These calculated values have been blurred a little, so none is exact

approximate hybrid DFT (HSE06) predicts that C on O's site next to interstitial H in monoclinic HfO2 in P21/c has a transition level ε(−1/−3) measured from the VBM of 4.95 eV.

approximate hybrid DFT (HSE06) predicts that a substitutional zinc impurity at the gallium site next to a substitutional nitrogen impurity at the oxygen site in monoclinic gallium sesquioxide has a transition level ε(−1/−2) measured from the VBM of 2.98 eV.

approximate hybrid DFT (HSE06) gives a substitutional magnesium impurity at the silicon site next to a substitutional beryllium impurity at the silicon site in 4H-carborundum an Eb (Be_Si^{0} + Mg_Si^{0} → (Be_Si-Mg_Si)^{0}, isolated defects minus complex) of 0.79 eV.

approximate hybrid DFT (HSE06) predicts that the nitrogen self-interstitial next to a hydrogen interstitial defect in wurtzite gallium mononitride in P6_3mc, No. 186 has an Eb (neutral pair from neutral constituents, isolated defects minus complex) of 3.28 eV.

approximate hybrid DFT (HSE06) predicts that a substitutional magnesium impurity at the aluminum site next to a substitutional magnesium impurity at the aluminum site in theta-aluminum(III) oxide in C2/m, No. 12 has an Eb (Mg_Al^{-1} + Mg_Al^{-1} → (Mg_Al-Mg_Al)^{-2}, isolated defects minus complex) of -0.64 eV.

approximate hybrid DFT (HSE06) predicts that a substitutional lanthanum impurity at the zirconium site next to a substitutional hafnium impurity at the zirconium site in monoclinic zirconium(IV) oxide (remark: the host may rearrange around Hf_Zr–La_Zr(+1)) has a transition level ε(+1/0) measured from the VBM of 0.14 eV.

approximate hybrid DFT (HSE06) gives Be on In's site next to Si on In's site in zinc-blende InP in F-43m an Eb (Be_In^{-1} + Si_In^{+1} → (Be_In-Si_In)^{0}, isolated defects minus complex) of 0.29 eV.